crystal; symmetry; system; method; remark; result
LuBi3Te6; R-3; Te vacancy, in the growth that favours it most; ML-r2SCAN with HSE06 band edges; further charges may be stable; formation energy with Fermi level in mid gap 1.38 eV
(110) Al2PoS surface; P4/mbm; -; ML-r2SCAN+rVV10; -; ionization potential 4.95 eV